Estimated by a model fitted to DFT

MoB(001) [I4_1/amd]/Cs2PtCl6(100) [Fm-3m] interface | ML-predicted r2SCAN+rVV10 (remark: this method failed a lab check: work of separation) | work of separation per unit area 0.24 J m-2